In place of calculations or measurements, all entries below give a machine-learned model's estimate of what the named method would yield. Some random noise has been added.

Within ML-estimated r2SCAN, the solute segregation energy (energy with the dopant at its preferred interface site less that with it in the semiconductor) for a single Be atom replacing Si at the interface of V2Ga5 on SiGe(001) (remark: an idealized interface) comes to -0.5 eV.
The table lists the ML-estimated r2SCAN segregation energy per dopant atom for an interstitial Al atom at the interface of Si(110) with an overlayer of Pt (remark: an idealized interface) as about -1.70 eV.
Property: pair binding energy (neutral charge states, negative if unbound); system: the Sn_Ge substitutional defect directly beside the Ti_Ge substitutional defect in germanium; ML-estimated HSE06 value: -0.4 eV.
The binding energy (energy released when two neutral defects form a neutral pair) for a single Sc interstitial directly beside one Mo atom in an interstitial position in ZnO (P63mc), according to ML-estimated HSE06, is about 0.36 eV.
